# Machine-learning estimates for known or invented materials (not simulated directly)

Calculations on C17H14Cl2O3 (#124) with ML-DFT-r2SCAN yield a static dielectric constant of 3.8. Calculations on crystalline Hf3WN4/amorphous zirconia, with 4.5 O/nm² at the interface with ML-DFT-r2SCAN (remark: a learned potential made the glass) yield a unrelaxed work of separation of 5.5 J/m². With ML-DFT-r2SCAN, we obtain for a-Co78Ta15W7 (remark: a learned potential made the glass) a formation energy of 0.1 eV/atom. Calculations on Mo6Si (#12) with ML-DFT-r2SCAN yield a shear modulus of 118 GPa.